Formula; Symmetry; Theory; Shear elastic modulus [GPa]
GaMn3Co4; Im-3m, #229; ML-r²SCAN; 116
LuSc2B10Rh5; Pm, #6; ML-r²SCAN; 122
Gd3VTe6IrPd; P2_1/m, #11; ML-r2SCAN+rVV10; 29
La2Ti3O9; Cm, #8; ML-r²SCAN; 79